RhLa3O6 (space group Pca21, No. 29) was studied in ML-r2SCAN (remark: without LO-TO splitting), where its highest phonon wavenumber at q = 0 (without LO–TO splitting) equals 608 cm^-1.
amorphous Ge-S-Se-Sn (24 at.% S, 16 at.% Se and 13 at.% Sn, balance Ge) was studied in ML-r2SCAN with HSE06's shift (remark: a learned potential made the glass; this method failed a lab check), where its predicted Eg (Tauc) equals 0.62 eV.
Within ML-G0W0 with spin-orbit coupling, ordered Hg0.5Zn0.5Te0.25S0.75 (space group C2, No. 5) is found to have a predicted VBM–CBM gap of 1.29 eV.
MgZr(BO3)2(01-12) surface (space group R-3, No. 148) was studied in ML-r2SCAN, where its ionization energy equals 8.14 eV.
Within ML-r2SCAN+rVV10, the Mg2In2S5 homobilayer (remark: this method failed a lab check) is found to have a work of adhesion (Wad) of 0.325 J m⁻².
Within ML-r2SCAN+rVV10, amorphous La50Nb39Al11 oxide (remark: a learned potential made the glass) is found to have a modulus of elasticity in tension of 81 GPa.
Within ML-r2SCAN, Sr2YPd4Ga3 (space group P-4m2, No. 115) is found to have a free-carrier plasma frequency of 3.63 eV.
Within ML-HSE06, Si replacing vanadium in gurimite (barium orthovanadate) (remark: further charges may be stable) is found to have a trap level Et − Ev (0/−1) of 1.17 eV.